Surrogate-model predictions

ML-predicted HSE06 gives a single Al atom replacing Si and a single Pd atom replacing C side by side in 4H-SiC a binding energy, neutral complex from neutral partners of 2.12 eV. ML-HSE06 gives a complex of Zr on the Al sublattice and the Si-on-O substitution at nearest-neighbour separation in α-Al2O3 a pair binding energy at total charge +2 of 0.37 eV. surrogate HSE06 gives the F_N-Lu_Ga pair in wurtzite GaN a binding energy associated with F_N(0) + Lu_Ga(0) → F_N–Lu_Ga(0) of 0.73 eV. ML-predicted HSE06 gives the 1NN complex of the W_Hf substitutional defect with Ni at an interstitial site in monoclinic HfO2 a binding energy (positive if they attract) (W_Hf(+2) + Ni_i(+1) → W_Hf–Ni_i(+3)) of -0.25 eV.